Machine-learning estimates, not calculations

P63/mmc La(0001) with a Cmcm ZrGe2(010) overlayer by ML-predicted r²SCAN+rVV10 => work of separation 3.09 J/m²
Pm-3m TiRu(100) on P63mc CdS(10-10) by ML-predicted r²SCAN+rVV10 (remark: this method failed a lab check: work of separation) => work of separation 1.96 J/m²
R-3 CaSnO3(01-12) with an I-42d MgSiAs2(100) overlayer by ML-predicted r²SCAN+rVV10 => work of separation 1.69 J/m²
Cmcm ZrSi2(010) on Fd-3m C(111) by ML-predicted r²SCAN+rVV10 (remark: this method failed a lab check: work of separation) => work of separation 5.26 J/m²